Estimates, from a fitted model

ML-estimated bulk modulus B [GPa]:
N2Y = 160
FeRh8 = 250
YCrGeO5 = 171
LaCo2 = 95
TmFe2I3Cl4 = 17.7
Be3Si6Al1.96Co0.04O18 (P6/mcc) = 180
ZnWS4 = 23.7
SrAgAsO4 = 76
K0.9Na1.1CuC2O6 = 41.7
LaHSe2 = 40.2
KRh0.6Co1.4P2 = 60
KEu(FeP)4 = 65
Na2Zr6O13 = 148
HgSe0.3S0.7 = 57
Sm2TeSe2 = 52
NbBO = 265
Sr2MnReO6 = 154
Fe0.25Cu0.75F2 = 62
Ir0.4Cr0.6O2 = 259
Li16.37K0.05Pt4 = 37.8
K0.73Na1.27MgC2O6 = 59
K5Dy4Y3I12Cl14 = 14.9
NaMgI3 = 17.7
TbSe2In2 = 40.9
GaAlTe3 = 30.2
La2Sn2S7 = 66
Sr4Nb2Se9 = 38.2
Pd3Te2Au = 111
HfNbZrPm (Im-3m) = 74
LaAu0.8947Ni0.0183Sb2 = 74
La0.55Ce0.45Sn3 = 55
DyCuS5 = 50